# Neural-network predictions for possibly hypothetical materials (not simulated directly)

Calculations on Nb5Cr (C2/m) with ML-DFT-r2SCAN yield a shear wave velocity of 1.92 km/s.
Calculations on Ac7Fe2Te2 (Imm2) with ML-DFT-r2SCAN yield a shear wave velocity of 1.47 km/s.